Neural-network predictions:

[ML-r2SCAN] NbIrAs in Pnma: lowest plasmon = 23 eV
[ML-r2SCAN] Rh8Ir4Sn18Mn2Ti in R3: lowest plasmon = 16 eV
[ML-r2SCAN+rVV10] Ni3La4Sb8 in I-42m: lowest plasmon = 14 eV
[ML-r2SCAN+rVV10] Sn2CoTe6 in P-31m: lowest plasmon = 17 eV
[ML-r2SCAN] Al6Sr2Ba in P6/mmm: lowest plasmon = 11 eV
[ML-r2SCAN] Pd3Ga7Mg6Sr in P4mm: lowest plasmon = 13 eV
[ML-r2SCAN+rVV10] RhMnCa2 in Cmcm: lowest plasmon = 9 eV
[ML-r2SCAN] Au2Pd2Ca7 in Imm2: lowest plasmon = 9 eV